ML estimates (not first-principles results).

We ran ML-r2SCAN+rVV10 on H₇₄B₁₁N₉Ge₆ glass (mass density 2.136 g cm⁻³) (remark: a learned potential made the glass) and found that its formation energy per atom is -0.14 eV per atom. We ran ML-HSE06+SOC on the Ga₀.₈₇₅In₀.₁₂₅As–In₀.₅₆₂₅Al₀.₁₂₅Ga₀.₃₁₂₅P heterointerface, strained to GaAs (001) (remark: this method failed a lab check) and found that its valence band step from the second layer to the first layer is 0.58 eV.